# Predictions of a model fitted to DFT for possibly hypothetical materials (not first-principles results)

With ML-r²SCAN, we obtain for a crystalline HfNbC₂ electrode on amorphous zirconia (remark: a learned potential made the glass; this method failed a lab check) an eWF of 3.93 eV.
With ML-r²SCAN, we obtain for Mn3Ta on amorphous ZrO2 (remark: a learned potential made the glass; this method failed a lab check) an eWF of 4.08 eV.
Calculations on Mo3Be on amorphous Al2O3 with ML-r²SCAN (remark: a learned potential made the glass; this method failed a lab check) yield an eWF of 3.99 eV.
Calculations on a MoW electrode on amorphous silica with ML-r²SCAN (remark: a learned potential made the glass; this method failed a lab check) yield an eWF of 4.05 eV.
Calculations on a MnIn electrode on amorphous hafnium oxide, with 2 interfacial O atoms per nm² with ML-r²SCAN (remark: a learned potential made the glass; this method failed a lab check) yield an eWF of 4.46 eV.
Calculations on a MoNb electrode on amorphous hafnium oxide with ML-r²SCAN (remark: a learned potential made the glass; this method failed a lab check) yield an eWF of 3.78 eV.
With ML-r²SCAN, we obtain for an IrRh electrode on amorphous zirconia (remark: a learned potential made the glass; this method failed a lab check) an eWF of 4.81 eV.
With ML-r²SCAN, we obtain for a PdV electrode on amorphous hafnium oxide, with 4.5 interfacial O atoms per nm² (remark: a learned potential made the glass; this method failed a lab check) an eWF of 4.49 eV.
Calculations on La3In on amorphous HfO2 with ML-r²SCAN (remark: a learned potential made the glass; this method failed a lab check) yield an eWF of 3.27 eV.
Calculations on a crystalline Os₃HfN₄ electrode on amorphous hafnium oxide, with 7 interfacial O atoms per nm² with ML-r²SCAN (remark: a learned potential made the glass; this method failed a lab check) yield an eWF of 5.18 eV.
With ML-r²SCAN, we obtain for crystalline Zr3Al on amorphous HfO2 (remark: a learned potential made the glass; this method failed a lab check) an eWF of 3.56 eV.
With ML-r²SCAN, we obtain for a crystalline RuW electrode on amorphous alumina (remark: a learned potential made the glass; this method failed a lab check) an eWF of 4.51 eV.